ML estimates for possibly hypothetical materials (not simulated directly):

We ran ML-r2SCAN on tetragonal B4 Nd1 (P4/mbm) and found that its bulk modulus is 179 GPa. We ran ML-r2SCAN on the (31-1) monoclinic Bi1 O6 Ra2 Sb1 surface (C2/m) (from the bulk band edges) and found that its ionisation energy is 5.1 eV. When a Cd0.875Mg0.125S/GaAs0.4375Sb0.5625 heterostructure, coherently strained to (001)-oriented GaAs is calculated with ML-HSE06 + SOC (remark: this method failed a lab check), the valence band discontinuity ΔEv (positive if higher in the first layer) is -2.1 eV. When Au6Si2C (P4mm) is calculated with ML-r2SCAN, the rigidity modulus is 29 GPa. We ran an ML model of a dielectric-dependent hybrid + SOC on a β-Al1.5Ga0.5O3/β-Al0.5In0.5GaO3 heterostructure, coherently strained to (001)-oriented β-Al0.25Ga1.75O3 (remark: this method failed a lab check) and found that its conduction band discontinuity ΔEc (positive if higher in the second layer) is -1.4 eV. We ran ML-r²SCAN+U and HSE06 on rhombohedral Ge1 Mn1 O12 S3 (R3c) and found that its ε∞ is 2.6. When the (111) tetragonal Ca1 Fe18 Pt10 Zn3 surface (P4/mmm) is calculated with ML-r2SCAN, the E_ads of CO (r2SCAN) is -1.8 eV. We ran ML-r2SCAN on NiPd3Cu4 (Immm) and found that its bulk modulus is 175 GPa.